At the ML-DFT (r2SCAN) level, Rb3Se3Y (R-3) shows a static ε_r of 8.4.
According to ML-DFT (r2SCAN), As2K2N3O (Pbcm) has a static ε_r of 6.50.
According to ML-r2SCANh, O4SnTe (Ama2) has a static ε_r of 15.9.
According to ML-DFT (r2SCAN), GaGeMgN3 (Cc) has a static ε_r of 9.2.
According to ML-r2SCANh, AgAl4Ga3S12Tl2 (P21) has a static ε_r of 14.0.
At the ML-r2SCAN, with HSE06's ε∞ level, Ag2WO4 (Pnnm) shows a static ε_r of 17.5.
According to ML-DFT (r2SCAN), Cs3Rb9Sb4O16 (R-3c) has a static ε_r of 8.9.
According to ML-r2SCAN+U+rVV10 and HSE06, lindbergite (MnC2O4·2H2O) has a static ε_r of 5.10.
According to ML-r2SCAN and r2SCAN+rVV10, AsCuSe2 (Pca21) has a static ε_r of 16.9.
At the ML-DFT (r2SCAN) level, α-NbO5P shows a static ε_r of 11.4.
According to ML-r2SCAN and r2SCAN+rVV10, K2PdCl4 (P-1) has a static ε_r of 5.01.
According to ML-r2SCAN and r2SCAN+rVV10, CsHS (I4/m) has a static ε_r of 7.2.